Estimates for ideal, clean interfaces

Tm (101̄1) (P6₃/mmc) grown on Ca₃VN₃ (001) (Cmcm) / ML-r²SCAN+rVV10 (remark: this method failed a lab check: work of separation) / W_sep 2.13 J m-2
FeB (110) (Pnma) grown on Ni₃Sn₄ (001) (C2/m) / ML-r²SCAN+rVV10 / W_sep 2.81 J m-2
AuSn₄ (010) (Ccce) grown on Ni (100) (Fm3̄m) / ML-r²SCAN+rVV10 / W_sep 2.91 J m-2
Pd₄S (110) (P4̄2₁c) grown on NiSi₂ (110) (Fm3̄m) / ML-r²SCAN+rVV10 / W_sep 3.38 J m-2
Ac (111) (Fm3̄m) grown on ScVO₄ (101) (I4₁/amd) / ML-r²SCAN+rVV10 (remark: this method failed a lab check: work of separation) / W_sep 1.9 J m-2
LaCuOSe (100) (P4/nmm) grown on NaBr (110) (Fm3̄m) / ML-r²SCAN+rVV10 / W_sep 0.5 J m-2
Ti₂AlN (0001) (P6₃/mmc) grown on Sm₂O₂Se (011̄1) (P3̄m1) / ML-r²SCAN+rVV10 (remark: this method failed a lab check: work of separation) / W_sep 2.69 J m-2
ZrTe (112̄0) (P6̄m2) grown on TiIr₃ (100) (Pm3̄m) / ML-r²SCAN+rVV10 / W_sep 3.43 J m-2
P4/mmm MnGa(001) on I4/mmm TiAl3(101) / ML-r²SCAN+rVV10 / W_sep 3.49 J m-2
K₂SnCl₆ (110) (Fm3̄m) grown on BAs (110) (F4̄3m) / ML-r²SCAN+rVV10 / W_sep 0.47 J m-2
R-3c Ni3C(10-14) on Pm-3m HoRh(100) / ML-r²SCAN+rVV10 / W_sep 4.2 J m-2
Mo₂N (001) (I4₁/amd) grown on Mo₃B₂ (100) (P4/mbm) / ML-r²SCAN+rVV10 / W_sep 5.15 J m-2
LuS (100) (Fm3̄m) grown on MgCu₂ (100) (Fd3̄m) / ML-r²SCAN+rVV10 / W_sep 1.62 J m-2
Pd₇Se₄ (010) (P2₁2₁2) grown on Cu₃Al (001) (Pmmn) / ML-r²SCAN+rVV10 / W_sep 2.53 J m-2
P6/mmm YCu5(0001) on Cmcm NaAlF4(010) / ML-r²SCAN+rVV10 (remark: this method failed a lab check: work of separation) / W_sep 0.42 J m-2
NbRu (101) (P4/mmm) grown on ThIr₅ (0001) (P6/mmm) / ML-r²SCAN+rVV10 / W_sep 5.75 J m-2
TaNi₃ (010) (Pmmn) grown on YF₃ (010) (Pnma) / ML-r²SCAN+rVV10 (remark: this method failed a lab check: work of separation) / W_sep 0.93 J m-2
Cu₃TaS₄ (110) (P4̄3m) grown on NaInS₂ (101̄4) (R3̄m) / ML-r²SCAN+rVV10 / W_sep 0.67 J m-2
I4/mcm Pt3Ge(101) on R-3m Sb(0001) / ML-r²SCAN+rVV10 / W_sep 1.47 J m-2
ZnF₂ (101) (P4₂/mnm) grown on PbO (100) (Pbcm) / ML-r²SCAN+rVV10 / W_sep 0.38 J m-2
Ta₂Se₃ (101̄) (P2₁/m) grown on RhTe (101̄1) (P6₃/mmc) / ML-r²SCAN+rVV10 / W_sep 0.82 J m-2
Cu₃Al (001) (Pmmn) grown on Cu₂CdSiSe₄ (010) (Pmn2₁) / ML-r²SCAN+rVV10 (remark: this method failed a lab check: work of separation) / W_sep 0.98 J m-2
Ni₃C (011̄2) (R3̄c) grown on Co₂FeAl (110) (Fm3̄m) / ML-r²SCAN+rVV10 / W_sep 3.94 J m-2
Ti₅Te₄ (110) (I4/m) grown on Gd₂BiO₂ (101) (I4/mmm) / ML-r²SCAN+rVV10 / W_sep 1.39 J m-2